{"formula": "As29Ge15Sb13Se43 glass", "xc": "an ML model of a learned potential", "mass density ρm [g/cm^3]": 4.6}
{"formula": "Fd-3m LiZn(100) on P63/mmc Hf(0001), fit 2", "xc": "ML-r2SCAN+rVV10", "remark": "this method failed a lab check", "work of separation (WoS) [J/m²]": 2.5}
{"formula": "Hf3Cu2", "sg": "C2/m, No. 12", "xc": "ML-r2SCAN", "bulk modulus K [GPa]": 127}
{"formula": "Al0.36Zr0.35Si0.29O1.82 glass", "xc": "ML-r2SCAN+rVV10", "remark": "a learned potential made the glass", "material density [g/cm^3]": 3.7}